1. monolayer GeS in contact with HfTe2: ML-r2SCAN+rVV10 unrelaxed W_sep 0.27 J/m2
2. monolayer MoSi2N4 in contact with TiC(100): ML-r2SCAN+rVV10 unrelaxed W_sep 0.39 J/m2
3. monolayer PdSe2 in contact with In(001): ML-r2SCAN+rVV10 unrelaxed W_sep 0.68 J/m2
4. monolayer arsenene on AuIn2(111): ML-r2SCAN+rVV10 unrelaxed W_sep 0.49 J/m2
5. monolayer α-In2Se3 (tetrahedral In down) on MoSi2(110): ML-r2SCAN+rVV10 unrelaxed W_sep 1.41 J/m2
6. monolayer α-In2Se3 (octahedral In down) in contact with Ir(111): ML-r2SCAN+rVV10 unrelaxed W_sep 1.65 J/m2
7. monolayer arsenene in contact with W(110): ML-r2SCAN+rVV10 unrelaxed W_sep 2.21 J/m2
8. monolayer h-BN in contact with NbC(100): ML-r2SCAN+rVV10 unrelaxed W_sep 0.41 J/m2
9. monolayer GaS in contact with Ir(110): ML-r2SCAN+rVV10 unrelaxed W_sep 1.43 J/m2
10. monolayer GaS in contact with Pt(100): ML-r2SCAN+rVV10 unrelaxed W_sep 1.28 J/m2
11. monolayer SnSe2 in contact with Ag(100): ML-r2SCAN+rVV10 unrelaxed W_sep 1.10 J/m2
12. monolayer BiOCl in contact with Au(110): ML-r2SCAN+rVV10 unrelaxed W_sep 0.44 J/m2
13. monolayer Sb2Te3 in contact with Y(0001): ML-r2SCAN+rVV10 unrelaxed W_sep 3.94 J/m2
14. monolayer ZrNCl in contact with Pb(110): ML-r2SCAN+rVV10 unrelaxed W_sep 0.31 J/m2
15. monolayer Bi2Te3 on Tl(10-10): ML-r2SCAN+rVV10 unrelaxed W_sep 0.45 J/m2
16. monolayer InSe in contact with Ti(10-11): ML-r2SCAN+rVV10 unrelaxed W_sep 5.21 J/m2